# Properties predicted by machine learning for known or invented materials

According to ML-r²SCAN with HSE06's shift, amorphous Hf56Al27Sr17 oxide (remark: a learned potential made the glass; this method failed a lab check) has an estimated Tauc gap of 5.6 eV.